Machine-learning estimates, not calculations

## β-Ga2O3, N interstitial in the +5 charge state
surrogate r2SCAN results
activation energy for migration: 1.84 eV

## w-AlN, manganese atom occupying an aluminum site paired with zirconium at an aluminum site
surrogate HSE06 results
remark: shallow levels aren't counted
ε(+1/0) measured down from the conduction band edge: 3.85 eV